Estimates, from a fitted model

For each compound: ML-estimated bulk modulus K [gigapascals]; ML-estimated Debye temperature [kelvin]; ML-estimated point of fusion [K]
Cu2SiO4: 100, 479, 1477
Ba₃LiNbF₁₂: 45, 282, 994
La₃YAs₃: 76, 246, 2100
Zn0.95Co0.05Cl2 [Ibam]: 19, 195, 681
Co₀.₉₁Mg₀.₀₉TiO₃: 190, 585, 1789
EuPd₃B₀.₂₈₈Mo₀.₀₃₂: 130, 225, 1516
ordered MnAl₀.₅In₀.₅: 80, 354, 1295
GeC: 200, 741, 2030
Cr₄InHO₈: 200, 564, 2023
Ga₄Gd₂O₉ [Pbam]: 170, 503, 1992
Cr₂Ru₄O₁₁: 230, 558, 1734
HIr: 260, 320, 1274
FeGaS: 78, 348, 1298
TmAsS₄: 42, 248, 1159
La₃Cu₄Pt₄ [Immm]: 110, 198, 1437
LiIr₂Ge₂: 150, 268, 1498
CrNi₀.₉Pt₀.₁As [P6̄2m]: 130, 336, 1311
SrCaSO: 71, 372, 2099
LaPt₄Sb₁₂: 100, 218, 1254
Ga₂SiO₅: 150, 603, 1792
Mg0.86Fe0.14O: 160, 824, 2213
Ta2Ga2C: 180, 342, 1866
Nb₀.₃Ta₀.₇V: 190, 280, 2217
Mg₀.₉₉Mn₀.₀₁O₂H₂: 41, 576, 1013